Estimates from a network trained on simulations for possibly hypothetical materials

Q: What does ML-r2SCAN+rVV10 give for tetragonal CdCl<sub>2</sub> (cadmium chloride) in #137 (remark: without LO-TO splitting)?
A: The maximum zone-center phonon frequency (no LO-TO splitting) is 255 cm^-1.

Q: What does ML-r²SCAN give for triclinic BiCa<sub>2</sub>GaMo<sub>3</sub>O<sub>12</sub>Zr in #1 (remark: without LO-TO splitting)?
A: The maximum zone-center phonon frequency (no LO-TO splitting) is 734 cm^-1.

Task: estimate the ML-r²SCAN result for hexagonal GeYZn in #194 (remark: without LO-TO splitting).
Answer: maximum zone-center phonon frequency (no LO-TO splitting) 237 cm^-1

Task: estimate the ML-r2SCAN+rVV10 result for monoclinic F<sub>2</sub>NbO<sub>2</sub>Rb in #7 (remark: without LO-TO splitting).
Answer: maximum zone-center phonon frequency (no LO-TO splitting) 895 cm^-1

Q: What does ML-r²SCAN give for Ti3GaC in Cmcm (remark: without LO-TO splitting)?
A: The maximum zone-center phonon frequency (no LO-TO splitting) is 633 cm^-1.

Task: estimate the ML-r2SCAN+rVV10 result for triclinic FeH<sub>12</sub>O<sub>2</sub>PdRu<sub>6</sub>S<sub>4</sub>Sn<sub>10</sub> in #2 (remark: without LO-TO splitting).
Answer: maximum zone-center phonon frequency (no LO-TO splitting) 2067 cm^-1

Task: estimate the ML-r2SCAN+rVV10 result for Cs2SiCl4 in Pnma (remark: without LO-TO splitting).
Answer: maximum zone-center phonon frequency (no LO-TO splitting) 464 cm^-1

Task: estimate the ML-r²SCAN result for Cu2Bi2O8 in P-1 (remark: without LO-TO splitting).
Answer: maximum zone-center phonon frequency (no LO-TO splitting) 746 cm^-1

Q: What does ML-r²SCAN give for trigonal O<sub>24</sub>P<sub>6</sub>SeSr<sub>10</sub> in #147 (remark: without LO-TO splitting)?
A: The maximum zone-center phonon frequency (no LO-TO splitting) is 1122 cm^-1.

Q: What does ML-r2SCANh give for KReO4 in Cmcm (remark: without LO-TO splitting)?
A: The maximum zone-center phonon frequency (no LO-TO splitting) is 1020 cm^-1.

Task: estimate the ML-GGA-PBEsol result for monoclinic CaB<sub>2</sub>O<sub>4</sub> (calcium metaborate) in #4 (remark: without LO-TO splitting).
Answer: maximum zone-center phonon frequency (no LO-TO splitting) 1242 cm^-1

Q: What does ML-r2SCAN+U+rVV10 give for CsRbFe3Ru2Br16 in R-3m (remark: without LO-TO splitting)?
A: The maximum zone-center phonon frequency (no LO-TO splitting) is 278 cm^-1.

Task: estimate the ML-r²SCAN result for trigonal Cu<sub>3</sub>Nb<sub>2</sub>Ni<sub>3</sub>O<sub>16</sub>Ta<sub>2</sub> in #143 (remark: without LO-TO splitting).
Answer: maximum zone-center phonon frequency (no LO-TO splitting) 839 cm^-1

Task: estimate the ML-PBE0 result for triclinic O<sub>4</sub>ScY in #2 (remark: without LO-TO splitting).
Answer: maximum zone-center phonon frequency (no LO-TO splitting) 947 cm^-1

Task: estimate the ML-r²SCAN result for Tb5O4(SeO3)2Cl3 in C2/m (remark: without LO-TO splitting).
Answer: maximum zone-center phonon frequency (no LO-TO splitting) 904 cm^-1

Q: What does ML-r2SCANh give for monoclinic As<sub>5</sub>BSi<sub>3</sub> in #12 (remark: without LO-TO splitting)?
A: The maximum zone-center phonon frequency (no LO-TO splitting) is 744 cm^-1.

Q: What does ML-r2SCAN+rVV10 give for Ba2SrPb6O9 in P2 (remark: without LO-TO splitting)?
A: The maximum zone-center phonon frequency (no LO-TO splitting) is 590 cm^-1.

Q: What does ML-r²SCAN give for triclinic Ba<sub>2</sub>Fe<sub>2</sub>O<sub>12</sub>Ra<sub>2</sub>Sn in #2 (remark: without LO-TO splitting)?
A: The maximum zone-center phonon frequency (no LO-TO splitting) is 790 cm^-1.

Task: estimate the ML-r2SCAN+U result for La4In2O9 in P-1 (remark: without LO-TO splitting).
Answer: maximum zone-center phonon frequency (no LO-TO splitting) 636 cm^-1

Q: What does ML-r²SCAN give for Ba15MgTe8O40 in P1 (remark: without LO-TO splitting)?
A: The maximum zone-center phonon frequency (no LO-TO splitting) is 769 cm^-1.

Task: estimate the ML-r2SCAN+U result for monoclinic BiMnO<sub>5</sub>Si in #15 (remark: without LO-TO splitting).
Answer: maximum zone-center phonon frequency (no LO-TO splitting) 948 cm^-1

Q: What does ML-r2SCAN+U give for V3Si2GeO12 in P3m1 (remark: without LO-TO splitting)?
A: The maximum zone-center phonon frequency (no LO-TO splitting) is 1074 cm^-1.

Task: estimate the ML-r²SCAN result for tetragonal Ba<sub>2</sub>BiMgN in #123 (remark: without LO-TO splitting).
Answer: maximum zone-center phonon frequency (no LO-TO splitting) 347 cm^-1

Q: What does ML-HSEsol give for orthorhombic O<sub>6</sub>OsP<sub>2</sub> in #38 (remark: without LO-TO splitting)?
A: The maximum zone-center phonon frequency (no LO-TO splitting) is 1313 cm^-1.